Learned estimates of DFT results

- Ge$_{4}$AsTe$_{5}$ (space group #71): ML-r2SCAN+rVV10 shear modulus 27.0 GPa
- MnNaRbSi$_{4}$O$_{10}$ (space group #2): ML-r2SCAN+U and HSE06 electronic permittivity 2.38
- R-3m HgIn(10-14) on P4/nmm SrHBr(001): ML-r2SCAN+rVV10 with HSE06 band edges (remark: this method failed a lab check) electron barrier 1.74 eV
- a-Ta$_{2}$O$_{5}$–WO$_{3}$ (80.2 mol% Ta$_{2}$O$_{5}$, 19.8 mol% WO$_{3}$): ML-r2SCAN with HSE06's shift (remark: a learned potential made the glass; this method failed a lab check) estimated Tauc gap 4.37 eV
- Bi (space group I41/amd), dilute Ge solute: ML-DFT-r2SCAN heat of solution from its element 0.57 eV
- Li$_{3}$Rb$_{2}$KAs$_{6}$O$_{12}$ (space group #131): ML-DFT-r2SCAN hole mass 3.3 m_e
- Sr2Ge3O8 (space group C2/m): ML-r2SCAN, averaged at 300 K, over all directions mean hole mass 3.7 mₑ
- VYO$_{4}$ (space group #81): ML-DFT-r2SCAN static permittivity 15.1